Machine-learning estimates for real and hypothetical materials (not calculations)

We ran ML-r2SCAN+rVV10 on amorphous Si80B12La8 oxide (remark: a learned potential made the glass) and found that its density is 2.54 g/cm^3.